Surrogate-model predictions

P-AuBr (001)/cubic MgS (100) / estimated r2SCAN+rVV10 / work of separation: 0.2 J/m²
cubic CoGa (110)/tetragonal AuI (001) / estimated r2SCAN+rVV10 (remark: this method failed a lab check: work of separation) / work of separation: 0.4 J/m²